To the reader: each result here is what a machine-learned model estimates the named functional would give, not a calculation or measurement. Some random noise has been added.

The predicted E<sub>bind</sub> for neutral pair from neutral constituents (energy released on pairing) for Ag on Zn's site next to Si on S's site in zinc-blende ZnS (F-43m), using ML-estimated hybrid DFT (HSE06), is about 1.8 eV.
Q: What is the ML-estimated DFT (r2SCAN) segregation energy (dopant energy at the best interface site minus that inside the semiconductor) for a substitutional antimony atom at the interface that SiGe(100) forms with Ti₀.₆Zn₀.₄O₁.₆ (remark: an idealized interface; a learned potential made the glass)? A: -0.3 eV.
[ML-estimated DFT (r2SCAN)] The segregation energy (final minus initial energy as the dopant leaves the semiconductor interior for the best interface site) for a single zinc interstitial at the buried interface of Pt₂Ge-covered germanium(100) (remark: an idealized interface) is -2.64 eV.
Entry for a nearest-neighbor Cd_In–V_In pair in cubic indium oxide: ML-estimated hybrid DFT (HSE06) E_bind (neutral defects, positive means attraction) = 0.1 eV.
The ML-estimated DFT (r2SCAN) interface segregation energy for one chlorine atom in an interstitial position at the silicon(100) face beneath a layer of Y₀.₆B₀.₄O₁.₅ (remark: an idealized interface; a learned potential made the glass) is -4.9 eV.
For α-Ge containing a single manganese interstitial attached to a vacant site bordered by four B in substitutional positions, ML-estimated hybrid DFT (HSE06) gives the capture energy (drop in energy on adding one neutral interstitial to the neutral cluster) as 3.6 eV.
Q: What is the ML-estimated DFT (r2SCAN) segregation energy per dopant atom for interstitial manganese located at the SiGe(100)/lanthanum disilicide boundary (remark: an idealized interface)? A: -1.64 eV.
The segregation energy per atom (most stable interface position minus a position inside the semiconductor) obtained with ML-estimated DFT (r2SCAN) for the Pd₂Ge/SiGe(100) interface with substitutional nitrogen on the Si site (remark: an idealized interface) is about -1.5 eV.
According to ML-estimated hybrid DFT (HSE06), the pairing energy (positive if bound) for neutral pair from neutral constituents for the Sc<sub>i</sub>-W<sub>Al</sub> complex in wurtzite AlN equals about -0.1 eV.
The ML-estimated DFT (r2SCAN) prediction for the interface segregation energy (referenced to the dopant inside the semiconductor, negative if the best interface site attracts it) of an interstitial nitrogen atom sitting between the nickel monoaluminide film and the silicon(110) surface (remark: an idealized interface) is -2.40 eV.
Estimated trapping energy (energy released when the neutral cluster binds one more neutral interstitial) for a single oxygen interstitial bound to the vacancy-centred Bi2V cluster in silicon-I (ML-estimated hybrid DFT (HSE06)): 2.6 eV.
The short answer is that the ML-estimated r²SCAN+rVV10 separation energy per unit area (after relaxation, impurity kept on the side that minimizes the energy) for the copper(001)/hafnium oxide (110) (polar orthorhombic hafnia structure) interface with sulfur at 0.42 monolayer coverage (remark: this method failed a lab check: a work of adhesion's change between two substrates) is 0.7 J/m2.
Here the binding energy (energy released on pairing) for neutral pair from neutral constituents for the Mo interstitial next to the Fe interstitial (Mo_{i}–Fe_{i}) in beta-Ga2O3 (C2/m) is given by ML-estimated hybrid DFT (HSE06) as 1.3 eV.
Here the E_b (neutral defects, isolated defects minus complex) for chlorine in an interstitial position complexed with manganese in an interstitial position (Clᵢ–Mnᵢ) in C-type Sc₂O₃ is given by ML-estimated hybrid DFT (HSE06) as 4.1 eV.
Within ML-estimated hybrid DFT (HSE06), the binding energy E_b (energy released on pairing) for neutral pair from neutral constituents for the C_N–Br_N complex in 2H-aluminum nitride comes to 5.2 eV.
System: hafnium at an interstitial site at the interface between titanium monoboride and silicon(110) (remark: an idealized interface); functional: ML-estimated DFT (r2SCAN); bulk-to-interface segregation energy: -2.16 eV.
